Surrogate-model predictions

monoclinic HfO<sub>2</sub>, (Y<sub>Hf</sub> + Cd<sub>Hf</sub>) complex; estimated HSE06; binding energy of the complex (energy released on pairing) for Cd<sub>Hf</sub><sup>0</sup> + Y<sub>Hf</sub><sup>-1</sup> → (Cd<sub>Hf</sub>-Y<sub>Hf</sub>)<sup>-1</sup> 0.51 eV
β-SiC, (Va<sub>Si</sub> + Zn<sub>C</sub>) complex; ML-predicted HSE06; binding energy of the complex (energy released on pairing) for Zn<sub>C</sub><sup>-1</sup> + Va<sub>Si</sub><sup>0</sup> → (Zn<sub>C</sub>-Va<sub>Si</sub>)<sup>-1</sup> 3.63 eV
alpha-Al<sub>2</sub>O<sub>3</sub> in R-3c, (Mn<sub>i</sub> + W<sub>Al</sub>) complex; surrogate HSE06; binding energy of the complex (energy released on pairing) for W<sub>Al</sub><sup>-1</sup> + Mn<sub>i</sub><sup>0</sup> → (W<sub>Al</sub>-Mn<sub>i</sub>)<sup>-1</sup> 1.75 eV
alpha-GaN, (Sc<sub>Ga</sub> + Ag<sub>Ga</sub>) complex; estimated HSE06; binding energy of the complex (energy released on pairing) for neutral defects 0.08 eV
beta-Ga2O3 in C2/m, B on Ga's site next to interstitial Ga; ML-predicted HSE06; binding energy of the complex (energy released on pairing) for neutral defects 1.97 eV
bixbyite In<sub>2</sub>O<sub>3</sub>, (Va<sub>In</sub> + Lu<sub>In</sub>) complex; ML-predicted HSE06; binding energy of the complex (energy released on pairing) for neutral defects 0.27 eV
A-type La<sub>2</sub>O<sub>3</sub>, (N<sub>i</sub> + Ba<sub>La</sub>) complex; ML-HSE06; binding energy of the complex (energy released on pairing) for neutral defects 2.33 eV
ZB InP, (F<sub>i</sub> + Sc<sub>In</sub>) complex; ML-HSE06; binding energy of the complex (energy released on pairing) for Sc<sub>In</sub><sup>0</sup> + F<sub>i</sub><sup>-1</sup> → (Sc<sub>In</sub>-F<sub>i</sub>)<sup>-1</sup> 0.32 eV
sinoite (Si<sub>2</sub>N<sub>2</sub>O), (Zr<sub>Si</sub> + C<sub>N</sub>) complex; estimated HSE06; binding energy of the complex (energy released on pairing) for E<sub>F</sub> at midgap -0.17 eV
wurtzite AlN in P63mc, B on Al's site next to interstitial Li; ML-predicted HSE06; binding energy of the complex (energy released on pairing) for B<sub>Al</sub><sup>+1</sup> + Li<sub>i</sub><sup>+1</sup> → (B<sub>Al</sub>-Li<sub>i</sub>)<sup>+2</sup> 0.01 eV
cubic Y<sub>2</sub>O<sub>3</sub>, (Ti<sub>Y</sub> + C<sub>O</sub>) complex; surrogate HSE06; binding energy of the complex (energy released on pairing) for C<sub>O</sub><sup>+1</sup> + Ti<sub>Y</sub><sup>+1</sup> → (C<sub>O</sub>-Ti<sub>Y</sub>)<sup>+2</sup> 1.39 eV
CuAu-I ordered GaInAs<sub>2</sub> in P-4m2, (Ti<sub>In</sub> + Lu<sub>Ga</sub>) complex, ordered arrangement of the alloy atoms; ML-HSE06; binding energy of the complex (energy released on pairing) for E<sub>F</sub> at the CBM 0.08 eV
α-quartz SiO<sub>2</sub>, (C<sub>i</sub> + Fe<sub>Si</sub>) complex; surrogate HSE06; binding energy of the complex (energy released on pairing) for Fe<sub>Si</sub><sup>-1</sup> + C<sub>i</sub><sup>0</sup> → (Fe<sub>Si</sub>-C<sub>i</sub>)<sup>-1</sup> 0.79 eV
zinc-blende CdTe in F-43m, Se on Te's site next to interstitial C; estimated HSE06; binding energy of the complex (energy released on pairing) for neutral defects 0.38 eV
wurtzite ZnO in P63mc, Cu on Zn's site next to interstitial Mn; surrogate HSE06; binding energy of the complex (energy released on pairing) for Cu<sub>Zn</sub><sup>0</sup> + Mn<sub>i</sub><sup>+2</sup> → (Cu<sub>Zn</sub>-Mn<sub>i</sub>)<sup>+2</sup> 0.76 eV
anatase TiO<sub>2</sub>, (Mn<sub>i</sub> + Ca<sub>Ti</sub>) complex; ML-HSE06; binding energy of the complex (energy released on pairing) for Ca<sub>Ti</sub><sup>0</sup> + Mn<sub>i</sub><sup>+4</sup> → (Ca<sub>Ti</sub>-Mn<sub>i</sub>)<sup>+4</sup> 1.15 eV